formula  symmetry  system  method  remark  result
tetragonal ordered TiFe2Sn0.5Si0.5  P4/mmm, no. 123  -  ML-r2SCAN  -  electron band mass 2.15 m_e
SrMg7Zn4O12  R-3m  at 300 K  ML-r2SCAN  -  kL (no isotope scattering) 7.2 W/(m K)
amorphous tin-antimony-selenium (36 at.% Sn, 8 at.% Sb and 56 at.% Se)  -  -  ML-r2SCAN+rVV10  a learned potential made the glass  elastic modulus 24.4 GPa
Im-3m W(100) on F-43m ZnS(110)  -  -  ML-r2SCAN+rVV10 with HSE06 band edges  this method failed a lab check  n-SBH 1.11 eV